Calculated results with some random noise added

Compound & Space group & Case & Theory & Binding energy E$_{b}$ for neutral defects (isolated defects minus complex) [eV] \\
\hline
hafnia & Pca2$_{1}$ & yttrium–strontium defect pair (YHf–SrHf) & approximate hybrid DFT (HSE06) & 0.62 \\